Machine-learning estimates, not calculations

## Pm-3m PbTiO3(110) on Fm-3m Mg2Sn(110)
ML-r2SCAN+rVV10 results
work of separation (WoS): 1.61 J/m2

## platinum diselenide (0001) [P-3m1] grown on rhodium silicide (110) [P2_13]
ML-r2SCAN+rVV10 results
work of separation (WoS): 0.82 J/m2

## ZrMo2(100) [Fd-3m] grown on titanium nitride (100) [Fm-3m]
ML-r2SCAN+rVV10 results
work of separation (WoS): 2.64 J/m2

## nickel monoboride (010) [Cmcm] grown on cobalt(111) [Fm-3m]
ML-r2SCAN+rVV10 results
work of separation (WoS): 3.82 J/m2

## Fmmm Rb2P3(111) on P-3m1 La2O3(0001)
ML-r2SCAN+rVV10 results
work of separation (WoS): 0.44 J/m2

## interface between thallium(0001) and silica(110) (rutile structure)
ML-r2SCAN+rVV10 results
remark: this method failed a lab check: a work of adhesion's change between two substrates
interfacial cleavage energy: 0.63 J/m2

## CuAu(110) [P4/mmm] grown on Nb3Te(100) [Pm-3n]
ML-r2SCAN+rVV10 results
work of separation (WoS): 3 J/m2

## titanium carbide (100) [Fm-3m] grown on TiIr3(100) [Pm-3m]
ML-r2SCAN+rVV10 results
work of separation (WoS): 4.18 J/m2

## Fe3Al2Si4(010) [Cmcm] grown on molybdenum dioxide (100) [P4_2/mnm]
ML-r2SCAN+rVV10 results
work of separation (WoS): 2.19 J/m2

## LaCu2(0001) [P6/mmm] grown on LuPd(110) [Pm-3m]
ML-r2SCAN+rVV10 results
work of separation (WoS): 2.65 J/m2

## interface between cobalt(0001) and Ta-ended Ta2AlC(0001) (211 MAX type)
ML-r2SCAN+rVV10 results
remark: this method has passed no lab check, and failed one on pairs that react
interfacial cleavage energy: 5.2 J/m2

## TaRu(101) [P4/mmm] grown on praseodymium oxysulfide (01-11) [P-3m1]
ML-r2SCAN+rVV10 results
remark: this method failed a lab check: work of separation
work of separation (WoS): 1.69 J/m2

## barium fluoride (110) [Fm-3m] grown on boron nitride (110) [F-43m]
ML-r2SCAN+rVV10 results
work of separation (WoS): 0.82 J/m2

## I4/m Zr5Te4(100) on F-43m CdTe(110)
ML-r2SCAN+rVV10 results
remark: this method failed a lab check: work of separation
work of separation (WoS): 0.33 J/m2

## scandium dodecaboride (110) [Fm-3m] grown on Cu2SiS3(010) [Cc]
ML-r2SCAN+rVV10 results
remark: this method failed a lab check: work of separation
work of separation (WoS): 2.46 J/m2

## CaMgC2O6(10-11) [R-3] grown on chromia(01-12) [R-3c]
ML-r2SCAN+rVV10 results
work of separation (WoS): 1.1 J/m2

## sodium magnesium fluoride (101) [Pnma] grown on Ge2ON2(110) [Cmc2_1]
ML-r2SCAN+rVV10 results
work of separation (WoS): 1.29 J/m2

## P63/mmc Mg(0001) on P63/mmc Ti2GaN(10-11)
ML-r2SCAN+rVV10 results
work of separation (WoS): 1.84 J/m2

## indium monoselenide (0001) [R3m] grown on zinc fluoride (110) [P4_2/mnm]
ML-r2SCAN+rVV10 results
work of separation (WoS): 0.28 J/m2

## platinum(100) [Fm-3m] grown on strontium hydride chloride (001) [P4/nmm]
ML-r2SCAN+rVV10 results
remark: this method failed a lab check: work of separation
work of separation (WoS): 0.8 J/m2

## vanadium aluminum carbide (0001) [P6_3/mmc] grown on RbTbSe2(0001) [R-3m]
ML-r2SCAN+rVV10 results
remark: this method failed a lab check: work of separation
work of separation (WoS): 0.55 J/m2

## NbIr(101) [P4/mmm] grown on pentatungsten trisilicide (110) [I4/mcm]
ML-r2SCAN+rVV10 results
work of separation (WoS): 4.77 J/m2

## Sr4As2O(001) [I4/mmm] grown on zinc tin phosphide (100) [I-42d]
ML-r2SCAN+rVV10 results
work of separation (WoS): 0.88 J/m2

## Fm-3m CaF2(110) on P-3m1 BaMg2As2(0001)
ML-r2SCAN+rVV10 results
work of separation (WoS): 1.01 J/m2

## Ga2AsP(112) [P-4m2] [zincblende (110)] grown on gallium phosphate (10-12) [P3_121]
ML-r2SCAN+rVV10 results
work of separation (WoS): 0.64 J/m2

## LuMg(100) [Pm-3m] grown on diyttrium carbide (10-14) [R-3m]
ML-r2SCAN+rVV10 results
work of separation (WoS): 2.43 J/m2

## copper antimony disulfide (001) [Pnma] grown on Sr2ZnN2(001) [I4/mmm]
ML-r2SCAN+rVV10 results
work of separation (WoS): 0.91 J/m2

## protactinium(110) [I4/mmm] grown on scandium vanadate (101) [I4_1/amd]
ML-r2SCAN+rVV10 results
remark: this method failed a lab check: work of separation
work of separation (WoS): 2.8 J/m2

## lead fluoride (111) [Fm-3m] grown on niobium pentoxide (111) [C2/c]
ML-r2SCAN+rVV10 results
work of separation (WoS): 1.06 J/m2

## LiGa(100) [Fd-3m] grown on cobalt distannide (101) [I4/mcm]
ML-r2SCAN+rVV10 results
work of separation (WoS): 1.26 J/m2

## V2GaC(0001) [P6_3/mmc] grown on cesium dichloroiodide (01-12) [R-3m]
ML-r2SCAN+rVV10 results
remark: this method failed a lab check: work of separation
work of separation (WoS): 2.81 J/m2

## silver subfluoride (10-10) [P-3m1] grown on aluminum(100) [Fm-3m]
ML-r2SCAN+rVV10 results
work of separation (WoS): 2.39 J/m2